Machine-learning estimates for known or invented materials:

ML-DFT (r2SCAN) gives W3Tc on amorphous HfO2 with 2 O/nm² between them (remark: a learned potential made the glass; this method failed a lab check) an effective work function of the metal on the dielectric of 4.1 eV.
ML-DFT (r2SCAN) gives hexagonal Fe2 Ga1 Hf1 Pd1 Ti1 in P$\bar{6}$ an E$_{f}$ of -0.4 eV per atom.
ML-r2SCAN+rVV10 with HSE06 band edges predicts that Pm-3m NbRh3(110) on I-42m Cu2CdGeSe4(001) (remark: this method failed a lab check) has an electron barrier height of 0.3 eV.
ML-HSE06+SOC gives the Hg$_{0.25}$Cd$_{0.6875}$Mg$_{0.0625}$Te–InSb heterointerface, strained to InSb (001) (remark: this method failed a lab check) a hole barrier from Hg$_{0.25}$Cd$_{0.6875}$Mg$_{0.0625}$Te into InSb of -0.5 eV.
ML-HSE06+SOC gives the InAlAs (In content 31.25%)–AlGaAs (Al content 43.75%) heterointerface, strained to GaAs (001) (remark: this method failed a lab check) an electron barrier from In$_{0.3125}$Al$_{0.6875}$As into Al$_{0.4375}$Ga$_{0.5625}$As of 0.2 eV.
ML-r2SCAN+U+rVV10 predicts that monoclinic As1 Cl17 Re6 in C2 (at 300 kelvin) has an isotopically pure κ$_{ph}$ of 0.5 W/m·K.
ML-r2SCAN+rVV10 predicts that trigonal Br42 Cl1 Li7 Rb14 Rh7 in P3$_{1}$ has an estimated energy gap of 0.1 eV.
ML-DFT (r2SCAN) predicts that VIr3 on GaP(001) has a specific interface energy γ$_{i}$ of 1.0 J m⁻².
ML-r2SCAN+rVV10 with HSE06 band edges predicts that S$_{i}$ in monoclinic Ac1 B1 Ba1 S4 in P2$_{1}$/m (remark: further charges may be stable) has a charge-state transition level (+1/0) referenced to the VBM of 0.5 eV.
ML-r2SCAN+rVV10 predicts that amorphous Al46Sr26Ge20Zr8 oxide (remark: a learned potential made the glass) has an E of 86 GPa.
ML-DFT (r2SCAN) predicts that orthorhombic Co1 Sn2 Sr1 in Cmcm has an E$_{f}$ of -0.3 eV per atom.
ML-hybrid DFT (HSE06) predicts that Li vacancy in LiMg(CO3)(OH) in Pmn21 (remark: further charges may be stable) has a charge-state transition level (0/−1) referenced to the VBM of 1.1 eV.
ML-hybrid DFT (HSE06) gives Bi25FeO39 in P1 a high-frequency dielectric constant of 5.5.
ML-hybrid DFT (HSE06) gives monoclinic C$_{12}$H$_{6}$Br$_{2}$Cu$_{2}$FeN$_{8}$ in C2/c an estimated energy gap of 2.5 eV.
ML-r2SCAN+rVV10 gives orthorhombic perovskite-type LaGaO$_{3}$(120) covered by Ru(0001) (remark: this method failed a lab check) an ideal work of separation (W$_{sep}$) of 1.7 J m⁻².
ML-r2SCAN+rVV10 predicts that Ti$_{24.2}$Ta$_{6.2}$La$_{2.3}$O$_{67.3}$ glass (remark: a learned potential made the glass) has a density of 5.1 g/cm^3.